Machine-learning estimates, not calculations

Calculations on R-3m Pt3Te4(0001) on P63/mmc Ti3Al(10-10) with estimated r2SCAN+rVV10 yield an ideal work of separation (W$_{sep}$) of 2.19 J/m2. Calculations on face-centered cubic Pb(100) on top of hexagonal NbN(10$\bar{1}$0) with estimated r2SCAN+rVV10 yield an ideal work of separation (W$_{sep}$) of 0.98 J/m2. Calculations on R-3m KNdTe2(10-14) on P21/c LaTaO4(100) with estimated r2SCAN+rVV10 yield an ideal work of separation (W$_{sep}$) of 0.68 J/m2. With estimated r2SCAN+rVV10, we obtain for rock-salt NbN(100) on top of tetragonal SrGa$_{4}$(112) an ideal work of separation (W$_{sep}$) of 1.44 J/m2. Calculations on Pnma PbBr2(101) on F-43m AgI(110) with estimated r2SCAN+rVV10 yield an ideal work of separation (W$_{sep}$) of 0.33 J/m2. With estimated r2SCAN+rVV10, we obtain for P63/mmc AuSn(0001) on Fm-3m NaF(100) (remark: this method failed a lab check: work of separation) an ideal work of separation (W$_{sep}$) of 0.26 J/m2. Calculations on Fm-3m TiC(100) on P63/mmc Mg(10-10) with estimated r2SCAN+rVV10 yield an ideal work of separation (W$_{sep}$) of 1.87 J/m2. Calculations on cubic ZnTe(100) on top of cubic BaO(100) with estimated r2SCAN+rVV10 yield an ideal work of separation (W$_{sep}$) of 0.71 J/m2. With estimated r2SCAN+rVV10, we obtain for orthorhombic Ru$_{2}$Si(010) on top of tetragonal NiSi$_{3}$P$_{4}$(102) (remark: this method failed a lab check: work of separation) an ideal work of separation (W$_{sep}$) of 2.99 J/m2. Calculations on hexagonal BaAg$_{5}$(11$\bar{2}$1) on top of orthorhombic HfSi$_{2}$(001) with estimated r2SCAN+rVV10 yield an ideal work of separation (W$_{sep}$) of 1.8 J/m2. Calculations on tetragonal TaRu(111) on top of tetragonal NbRu(111) with estimated r2SCAN+rVV10 yield an ideal work of separation (W$_{sep}$) of 6.15 J/m2. With estimated r2SCAN+rVV10, we obtain for TiSi$_{2}$(010) [Cmcm] on top of cubic K$_{2}$SnCl$_{6}$(111) (remark: this method failed a lab check: work of separation) an ideal work of separation (W$_{sep}$) of 1.52 J/m2.